crystal; symmetry; theory; remark; predicted energy band gap [eV]
La4B2Mo6O27; P63/mmc; ML-HSE06; -; 5.00
Zr24H16Pd2N8Pt; #2; ML-HSE06; -; 0.00
In4SbP3; Amm2; ML-DD-RSH-CAM with spin-orbit coupling; -; 0.51
KLiAg2Cl6; #1; ML-HSE06; -; 0.86
MgAgSb; P63mc; ML-HSE06; -; 0.00
LuGaHfO5; #62; ML-G0W0 with spin-orbit coupling; -; 5.96
YSb3Li4W8O32; #2; ML-HSE06; -; 3.69
K2TeO2F4; C2/m; ML-HSE06; -; 5.04
CsAuVCl6; #149; ML-HSE06; -; 1.79
NaPrSn3S8; R-3; ML-DD-r2SCANH; 4f levels left out; 2.65
YCuCdSe3; P21/m; ML-HSE06; -; 1.60
Li2HfBr6; #162; ML-HSE06; -; 4.24